Approximate values from a learned model for known or invented materials

We ran ML-r2SCAN+rVV10 on In1 K1 La4 Te4 (P2/m) (remark: probably metallic, and in good metals electrons carry most of the heat) and found that its minimum lattice thermal conductivity is 0.378 W/(m K).
When Ba3Ga2N4 (C2/c) is calculated with ML-r²SCAN, the minimum lattice thermal conductivity is 0.742 W/(m K).
We ran ML-r²SCAN on MnInGe (P4/nmm) (remark: probably metallic, and in good metals electrons carry most of the heat) and found that its minimum lattice thermal conductivity is 0.652 W/(m K).
We ran ML-r²SCAN on CoCa7O12 (P1) and found that its minimum lattice thermal conductivity is 1.51 W/(m K).
When Hg1 Mg2 O6 Sb1 (P-1) is calculated with ML-r2SCAN+U, the minimum lattice thermal conductivity is 1.13 W/(m K).
We ran ML-r²SCAN on Ga3 V7 (C2/m) (remark: probably metallic, and in good metals electrons carry most of the heat) and found that its minimum lattice thermal conductivity is 1.23 W/(m K).
We ran ML-r²SCAN on In1 Ni1 Pt9 Sb1 (C2/m) (remark: probably metallic, and in good metals electrons carry most of the heat) and found that its minimum lattice thermal conductivity is 0.693 W/(m K).
We ran ML-r²SCAN on ScAu (Cmcm) (remark: probably metallic, and in good metals electrons carry most of the heat) and found that its minimum lattice thermal conductivity is 0.498 W/(m K).
When Ca2 Cu7 Ga3 (P2/m) is calculated with ML-r²SCAN (remark: probably metallic, and in good metals electrons carry most of the heat), the minimum lattice thermal conductivity is 0.91 W/(m K).
We ran ML-r2SCAN+rVV10 on CeZrHg6Te4Br12 (P-1) and found that its minimum lattice thermal conductivity is 0.238 W/(m K).
We ran ML-r²SCAN on Sc2 Si5 Zn12 (R-3m) (remark: probably metallic, and in good metals electrons carry most of the heat) and found that its minimum lattice thermal conductivity is 0.95 W/(m K).
When Mg1 Nb1 Pd6 (P-43n) is calculated with ML-r²SCAN (remark: probably metallic, and in good metals electrons carry most of the heat), the minimum lattice thermal conductivity is 0.95 W/(m K).